V2Ga3Si4Sb3Se18 (space group P-1); ML-r2SCAN+rVV10; E_coh 3.74 eV per atom
ordered Cs₀.₅Rb₁.₅BiIO₆ (space group Fm3̄m, cubic); ML-r2SCAN; E_coh 3.41 eV per atom
Sn₃₅AuSb₁₈P₁₈ (space group P3m1, trigonal); ML-r2SCAN; E_coh 3.15 eV per atom
AuGe₄Sb₃ (space group P4̄3m, cubic); ML-r2SCAN+rVV10; E_coh 3.43 eV per atom